# Predictions of a model fitted to DFT for possibly hypothetical materials (not first-principles results)

- Fm-3m Pd(111) on Pbcn AlTaO4(010): ML-r²SCAN+rVV10 interface dipole 0.65 eV
- C2/m As2Te3(001) on top of R-3m BaGeF6(11-20): ML-r²SCAN+rVV10 interface dipole -0.09 eV
- P-3m1 MgI2(0001) on top of Fd-3m MgAl2O4(110): ML-r²SCAN+rVV10 interface dipole -0.27 eV
- Pnma SrHfO3(101) on top of Amm2 BaTiO3(010): ML-r²SCAN+rVV10 interface dipole -0.20 eV
- P6_3/mmc PdTe(10-11) on top of R-3m RbDyO2(10-14): ML-r²SCAN+rVV10 interface dipole 2.03 eV
- Pm-3m ScF3(100) on top of P6_3/mmc BN(0001): ML-r²SCAN+rVV10 interface dipole -0.08 eV
- P2_1/m HfTe3(001) on top of I4/mmm Ca2ZnN2(001), fit 2: ML-r²SCAN+rVV10 interface dipole 2.83 eV
- Pm-3m FeCo(110) on top of Pnma SrSnO3(010): ML-r²SCAN+rVV10 interface dipole 0.90 eV
- Pm-3m HoHg(100) on top of Cm B4C(010): ML-r²SCAN+rVV10 interface dipole -1.04 eV
- I4/mmm Sr2TiO4(110) on top of P2/c ScNbO4(010): ML-r²SCAN+rVV10 interface dipole -0.77 eV
- Pm-3m ZrRu(110) on top of P4_2/mnm SnO2(110), fit 2: ML-r²SCAN+rVV10 interface dipole -1.51 eV
- Fm-3m Pt(110) on top of R-3 Ba2AcAsO6(10-11): ML-r²SCAN+rVV10 interface dipole 3.05 eV
- Fm-3m CaS(100) on Fm-3m SnTe(100): ML-r²SCAN+rVV10 interface dipole -0.78 eV
- F-43m ScAuSn(110) on Ia-3 Y2O3(110): ML-r²SCAN+rVV10 interface dipole 2.39 eV
- Fd-3m C(111) on top of F-43m InP(110): ML-r²SCAN+rVV10 interface dipole 1.48 eV
- P6_3/mmc CuAlO2(10-10) on top of Pmn2_1 AgCu2PS4(010): ML-r²SCAN+rVV10 interface dipole -0.15 eV